Machine-learning estimates, not calculations

Calculations on the C–Ni complex (C<sub>O</sub>–Ni<sub>Hf</sub>) in baddeleyite-type hafnium dioxide with ML-predicted hybrid DFT (HSE06) (remark: shallow levels aren't counted) yield a (2+/4+) CTL above the VBM of 2.12 eV.